Rough figures, taken from calculations and perturbed at random

Task: estimate the approximate HSE result for a B-on-Al substitution neighboring a Sc-on-Al substitution in 2H-aluminum nitride.
Answer: transition level above valence band (0/-1) 5.71 eV

Q: What does approximate HSE give for a Hf-on-In substitution neighboring a Ga vacancy in monoclinic IGZO [P2/m, no. 10] (compositionally ordered alloy) (remark: Hf_In–v_Ga(+3) can rearrange into a lower defect; the host may rearrange around Hf_In–v_Ga(+3); Hf_In–v_Ga(+2) can rearrange into a lower defect; the host may rearrange around Hf_In–v_Ga(+2); Hf_In–v_Ga can rearrange into a lower defect)?
A: The transition level above valence band (+3/+2) is 0.76 eV.